film of PtCoO₂ on 3C-SiC(100) | ML-r2SCAN with HSE06 band edges (remark: this method failed a lab check) | E_c − E_F at the interface: 0.3 eV